Properties predicted by machine learning for real and hypothetical materials (not calculations).

Calculations on a neutral vacancy on the Lu sublattice in orthorhombic LuF₃ (Lu-rich) with ML-r2SCAN yield an E_f of 16.4 eV.
Calculations on Y3ScZn3Cu (space group R-3m) with ML-PBEsol yield a bulk elastic modulus of 71 GPa.
Calculations on La4SbIr3Rh13Au9 (space group R3) with ML-r2SCAN yield an enthalpy of formation of -0.4 eV atom⁻¹.
With ML-HSE06, we obtain for Ag on Zn's site in ZnTe (space group F-43m) (remark: further charges may be stable) a (0/1-) defect level above the top of the valence band of 0.1 eV.
Calculations on orthorhombic La₂NiAg₃ (space group Pmm2, No. 25) with ML-r2SCAN yield a ħω_p of 4.0 eV.
With ML-r2SCAN, we obtain for tetragonal RaThN₂ (space group I4/mcm, No. 140) a bulk elastic modulus of 89 GPa.
Calculations on B substituting for Te in monoclinic Rb₃UPu₂Te₆ (space group C2/m, No. 12) with ML-r2SCAN+rVV10 with HSE06 band edges (remark: further charges may be stable) yield a (0/1-) defect level above the top of the valence band of 0.6 eV.
Calculations on R-3m B13C2(0001) on P213 OsSi(110) with ML-r2SCAN+rVV10 (remark: this method failed a lab check) yield an interfacial work of separation of 4.1 J/m².
Calculations on glassy Si₀.₅₉B₀.₂₁K₀.₂O₁.₅₉₅ with ML-r2SCAN (remark: a learned potential made the glass) yield an ε(0) of 4.9.
Calculations on orthorhombic YHfB₄ (space group Immm, No. 71) with ML-r2SCAN yield a plasma energy ħω_p (r2SCAN) of 5.2 eV.
Calculations on rhombohedral Zn₃Fe₅Ni₁₄O₂₄ (space group R32, No. 155) with ML-r2SCAN+U+rVV10 yield a bulk elastic modulus of 205 GPa.
With ML-r2SCAN, we obtain for a Ni₃Be/amorphous HfO₂ stack, with 4.5 O/nm² at the interface (remark: a learned potential made the glass) an unrelaxed work of adhesion of 3.4 J/m².
With ML-r2SCAN+rVV10 with HSE06 band edges, we obtain for the Ta₃S₂(010)/PbTe(110) interface (remark: this method failed a lab check) an electron injection barrier of 0.1 eV.
Calculations on InAsF6 (space group R-3) with ML-r2SCAN yield a high-frequency dielectric constant of 2.5.
With ML-HSE06, we obtain for monoclinic YHfMg₂Ta₄O₁₆ (space group P2/c, No. 13) an enthalpy of formation of -3.0 eV atom⁻¹.
With ML-r2SCAN, we obtain for the (0001) facet of rhombohedral KTbSe₂ (space group R3̄m, No. 166) a surface energy per unit area of 0.5 J/m².
Calculations on Im-3m Mo(110) on Pa-3 SrN2O6(111) with ML-r2SCAN+rVV10 with HSE06 band edges (remark: this method failed a lab check) yield an electron injection barrier of 1.1 eV.
Calculations on orthorhombic Ba₅Pu₃Sc₂Cu₅S₁₅ (space group Cmcm, No. 63) (at 300 K) with ML-r2SCAN yield a monoisotopic lattice thermal conductivity of 1.8 W/(m K).
With ML-r2SCAN+rVV10, we obtain for Sb₂Te(0001) deposited on ScAl₃N₄(010) [wurtzite (11-20)], lattice match 2 (remark: this method failed a lab check) an interfacial work of separation of 0.5 J/m².
With ML-r2SCAN+rVV10 with HSE06 band edges, we obtain for the Hf₃AlN(021)/GaBO₃(101̄1) interface (remark: this method failed a lab check) an electron injection barrier of 1.3 eV.
Calculations on the GaN/In₀.₁₈₇₅Al₀.₁₈₇₅Ga₀.₆₂₅N heterojunction, strained to Al₀.₁₈₇₅Ga₀.₈₁₂₅N (0001) with ML-HSE06 + SOC (remark: this method failed a lab check) yield a band offset VBM(GaN) − VBM(In₀.₁₈₇₅Al₀.₁₈₇₅Ga₀.₆₂₅N) of -0.1 eV.
With ML-r2SCAN, we obtain for the (331) facet of cubic NPt₂ (space group Fd3̄m, No. 227) a work function Φ of 5.4 eV.
Calculations on KSiF5 (space group Imm2) with ML-HSE06 yield an estimated band gap of 9.6 eV.
Calculations on CsS(101) deposited on MnO₂(100), lattice match 2 with ML-r2SCAN+rVV10 (remark: this method failed a lab check) yield an interfacial work of separation of 0.6 J/m².
With ML-r2SCAN, we obtain for tetragonal NaYW₂O₈ (space group I4̄, No. 82) an electronic part of the relative permittivity at the r²SCAN level of 3.8.
Calculations on Pbcn Mo2C(101) on Fm-3m CaF2(111) with ML-r2SCAN+rVV10 (remark: this method failed a lab check) yield an interfacial work of separation of 0.8 J/m².
Calculations on amorphous As82Ta18 oxide with ML-HSE06 (remark: a learned potential made the glass) yield an estimated gap with tail states of 4.4 eV.
Calculations on trigonal Sc₂PtGe₂ (space group P3̄1m, No. 162) with ML-r2SCAN yield a resistivity ρ at 300 K of 67 uOhm cm.
Calculations on As on Se's site in CsGa2AsSe2 (space group I-4m2) with ML-DD-RSH-CAM (remark: further charges may be stable) yield a (0/1-) defect level above the top of the valence band of 1.1 eV.
With ML-r2SCAN+rVV10, we obtain for IrP₃(110) deposited on rhombohedral Ga₂O₃(0001) (remark: this method failed a lab check) an interfacial work of separation of 1.4 J/m².
Calculations on glassy As₃₀Ga₁₄Te₅₆ with ML-r2SCAN (remark: a learned potential made the glass) yield an ε(0) of 22.
With ML-r2SCAN with hybrid band edges, we obtain for a film of amorphous Sm₂O₃ on Ge (remark: a learned potential made the glass; this method failed a lab check; 4f levels left out) a band offset CBM(Sm₂O₃) − CBM(Ge) of 2.3 eV.